Surrogate-model predictions

## monoclinic HfO2 (space group P21/c), La on Hf's site next to Ni on Hf's site
ML-HSE06 results
remark: shallow levels aren't counted
transition level ε(3-/4-) measured from the VBM: 5.4 eV

## monoclinic ZrO2 (space group P2_1/c, No. 14), lithium-sodium pair (Li_i–Na_Zr)
estimated HSE06 results
remark: shallow levels aren't counted
transition level ε(2+/0) measured from the VBM: 0.49 eV

## wurtzite GaN (space group P63mc), F on N's site next to interstitial Ga
ML-estimated HSE06 results
remark: shallow levels aren't counted
transition level ε(5+/3+) measured from the VBM: 0.61 eV

## beta-Ga2O3 (space group C2/m, No. 12), potassium-phosphorus pair (K_i–P_Ga)
ML-predicted HSE06 results
remark: shallow levels aren't counted
transition level ε(3+/1+) measured from the VBM: 3.22 eV

## sapphire (Al2O3), scandium-gallium pair (Sc_Al–Ga_O)
estimated HSE06 results
remark: shallow levels aren't counted
transition level ε(1-/2-) measured from the VBM: 6.18 eV

## ZnO, indium-carbon pair (In_Zn–C_O)
ML-HSE06 results
remark: shallow levels aren't counted
transition level ε(1+/0) measured from the VBM: 1.28 eV

## 4H-SiC (space group P63mc), Sc on Si's site next to interstitial H
ML-HSE06 results
remark: shallow levels aren't counted
transition level ε(0/2-) measured from the VBM: 2.62 eV

## InP, magnesium-calcium pair (Mg_In–Ca_In)
ML-predicted HSE06 results
remark: shallow levels aren't counted
transition level ε(1-/2-) measured from the VBM: 0.3 eV

## cubic In2O3, nitrogen-calcium pair (N_i–Ca_In)
ML-estimated HSE06 results
remark: shallow levels aren't counted
transition level ε(0/1-) measured from the VBM: 2.54 eV